Estimated by a model fitted to DFT

Within ML-estimated hybrid DFT (HSE06), interstitial H next to interstitial vanadium (V, which isn't a vacancy) in β-Si3N4 (P63/m) is found to have a pairing energy for neutral pair from neutral constituents (positive = bound) of 2.94 eV.

Within ML-hybrid DFT (HSE06), the Sc<sub>Sn</sub>-Cl<sub>O</sub> complex in rutile tin dioxide (P4<sub>2</sub>/mnm) is found to have a pairing energy for p-type limit, E<sub>F</sub> = E<sub>v</sub> (positive = bound) of 0.95 eV.

Within ML-hybrid DFT (HSE06), the Ni<sub>i</sub>-Li<sub>i</sub> complex in zinc oxide is found to have a pairing energy for (Li<sub>i</sub>–Ni<sub>i</sub>)[3+] from Li<sub>i</sub>[+] + Ni<sub>i</sub>[2+] (positive = bound) of -0.92 eV.

The Pt<sub>Ge</sub>-Mg<sub>Si</sub> complex in zinc-blende SiGe (an ordered alloy) was studied in estimated hybrid DFT (HSE06), where its pairing energy for p-type limit, E<sub>F</sub> = E<sub>v</sub> (positive = bound) equals 1.16 eV.

Within ML-predicted hybrid DFT (HSE06), Cd on Ga's site next to Mg on Ga's site in zinc-blende GaAs (F-43m) is found to have a pairing energy for n-type limit, E<sub>F</sub> = E<sub>c</sub> (positive = bound) of -0.3 eV.

Mn on Al's site next to Y on Al's site in α-Al2O3 (R-3c) was studied in estimated hybrid DFT (HSE06), where its pairing energy for E<sub>F</sub> = E<sub>v</sub> + E<sub>g</sub>/2 (positive = bound) equals 0.12 eV.

Sn on C's site next to a vacancy of C in 4H-SiC (P63mc) was studied in estimated hybrid DFT (HSE06), where its pairing energy for (Sn<sub>C</sub>–V<sub>C</sub>)[2-] from Sn<sub>C</sub>[0] + V<sub>C</sub>[2-] (positive = bound) equals 2.4 eV.

The Re<sub>Ga</sub>-Fe<sub>In</sub> complex in CuAu-I ordered InGaAs<sub>2</sub> (an ordered alloy) was studied in surrogate hybrid DFT (HSE06), where its pairing energy for (Fe<sub>In</sub>–Re<sub>Ga</sub>)[+] from Fe<sub>In</sub>[0] + Re<sub>Ga</sub>[+] (positive = bound) equals 0.38 eV.

Within surrogate hybrid DFT (HSE06), Na on Sn's site next to S on O's site in α-SnO (P4/nmm) is found to have a pairing energy for neutral pair from neutral constituents (positive = bound) of 0.34 eV.

The Ta<sub>Ga</sub>-Mn<sub>Ga</sub> complex in gallium nitride was studied in estimated hybrid DFT (HSE06), where its pairing energy for E<sub>F</sub> = E<sub>v</sub> + E<sub>g</sub>/2 (positive = bound) equals 1.19 eV.

The Ti<sub>Hf</sub>-Mn<sub>Hf</sub> complex in HZO (Pc) (an ordered alloy) was studied in ML-hybrid DFT (HSE06), where its pairing energy for Fermi level at the host's own trapped hole's level (positive = bound) equals -0.1 eV.

The V<sub>Si</sub>-As<sub>Si</sub> complex in zircon-type hafnium silicate was studied in estimated hybrid DFT (HSE06), where its pairing energy for (As<sub>Si</sub>–V<sub>Si</sub>)[3-] from As<sub>Si</sub>[+] + V<sub>Si</sub>[4-] (positive = bound) equals 1.19 eV.